{"compound": "ZrNi8Zn3", "space_group": "P3m1", "method": "ML-r2SCAN meta-GGA", "atomisation energy per atom [eV atom⁻¹]": 4.15}
{"compound": "Al5Pt3Y2", "space_group": "Ibam, #72", "method": "ML-r2SCAN meta-GGA", "atomisation energy per atom [eV atom⁻¹]": 5.45}
{"compound": "LiLaTe2", "space_group": "P2/m, #10", "method": "ML-r2SCAN+rVV10", "atomisation energy per atom [eV atom⁻¹]": 4.26}
{"compound": "Al2Ni9Sb", "space_group": "P4/mmm, #123", "method": "ML-r2SCAN meta-GGA", "atomisation energy per atom [eV atom⁻¹]": 4.62}
{"compound": "Ru3MnHf4", "space_group": "P4/mmm, #123", "method": "ML-r2SCAN meta-GGA", "atomisation energy per atom [eV atom⁻¹]": 6.57}
{"compound": "In4Li2SiTe3S6", "space_group": "C2, #5", "method": "ML-r2SCAN+rVV10", "atomisation energy per atom [eV atom⁻¹]": 3.59}
{"compound": "In2Rh13", "space_group": "C2/m, #12", "method": "ML-r2SCAN meta-GGA", "atomisation energy per atom [eV atom⁻¹]": 5.09}
{"compound": "Pd8Ag11La5Ca3", "space_group": "P4mm, #99", "method": "ML-r2SCAN meta-GGA", "atomisation energy per atom [eV atom⁻¹]": 3.88}
{"compound": "Ni8BS2", "space_group": "C2/m, #12", "method": "ML-r2SCAN meta-GGA", "atomisation energy per atom [eV atom⁻¹]": 4.64}
{"compound": "BiSrBSe4", "space_group": "P21/m, #11", "method": "ML-r2SCAN+rVV10", "atomisation energy per atom [eV atom⁻¹]": 3.97}
{"compound": "In2SiCl6", "space_group": "C2/m, #12", "method": "ML-r2SCAN meta-GGA", "atomisation energy per atom [eV atom⁻¹]": 3.11}
{"compound": "Hf2MgCu", "space_group": "I41md", "method": "ML-r2SCAN meta-GGA", "atomisation energy per atom [eV atom⁻¹]": 4.63}